Approximate values from a learned model for real and hypothetical materials (not calculations).

ML-r2SCAN with HSE06 band edges gives a lead-on-fluorine antisite in tetragonal Pb2OF2 [P42/nmc, No. 137] (remark: further charges may be stable) a transition level above valence band (+1/0) of 2.2 eV.
ML-DD-RSH-CAM gives zirconium on the yttrium site in hexagonal CuY3SSe7 [P63, No. 173] (remark: further charges may be stable) a transition level above valence band (+1/0) of 1.6 eV.
ML-PBE0 gives Mo on Ga's site in Ga2O3 [C2/m] (remark: further charges may be stable) a transition level above valence band (+1/0) of 3.5 eV.
ML-r2SCAN with HSE06 band edges predicts that germanium on the gallium site in rhombohedral Ga4ZnAs4S [R3m, No. 160] (remark: further charges may be stable) has a transition level above valence band (+1/0) of 1.4 eV.
ML-DD-RSH-CAM predicts that nitrogen on the selenium site in tetragonal Zn2CdMgSe4 [I-42m, No. 121] (remark: further charges may be stable) has a transition level above valence band (+1/0) of 0.4 eV.
ML-r2SCAN with HSE06 band edges gives manganese on the copper site in cubic red copper oxide [Pn-3m, No. 224] (remark: further charges may be stable) a transition level above valence band (+1/0) of 1.4 eV.
ML-DFT-HSE06 predicts that C on N's site in MgMoN2 [R3m] (remark: further charges may be stable) has a transition level above valence band (+1/0) of 0.0 eV.
ML-r2SCAN with HSE06 band edges predicts that palladium at an interstitial site in tetragonal titanium(IV) oxide [P42/mnm, No. 136] (remark: further charges may be stable) has a transition level above valence band (+1/0) of 2.7 eV.
ML-r2SCAN+rVV10 with HSE06 band edges gives a tellurium-on-cadmium antisite in trigonal Cd2TeS [P3m1, No. 156] (remark: further charges may be stable) a transition level above valence band (+1/0) of 0.3 eV.
ML-DFT-HSE06 gives a missing oxygen atom in monoclinic C9H13NO2S [P21, No. 4] (remark: further charges may be stable) a transition level above valence band (+1/0) of 0.6 eV.
ML-DFT-HSE06 predicts that cerium on the strontium site in monoclinic Sr3As14 [P21/c, No. 14] (remark: further charges may be stable) has a transition level above valence band (+1/0) of 1.5 eV.
ML-DFT-HSE06 gives chlorine on the oxygen site in tetragonal barium molybdate(VI) [I41/a, No. 88] (remark: further charges may be stable) a transition level above valence band (+1/0) of 3.6 eV.
ML-DFT-HSE06 predicts that promethium on the cadmium site in monoclinic CdCu2GeSe2S2 [C2, No. 5] (remark: further charges may be stable; 4f levels left out) has a transition level above valence band (+1/0) of 1.2 eV.
ML-DFT-HSE06 gives iron on the vanadium site in triclinic V4Bi6CaO20 [P-1, No. 2] (remark: further charges may be stable) a transition level above valence band (+1/0) of 0.5 eV.
ML-r2SCAN with HSE06 band edges predicts that Mn on Mg's site in MgSeO3 [Pnma] (remark: further charges may be stable) has a transition level above valence band (+1/0) of 1.4 eV.
ML-DFT-HSE06 gives Se on P's site in AlSiP [P3m1] (remark: further charges may be stable) a transition level above valence band (+1/0) of 1.6 eV.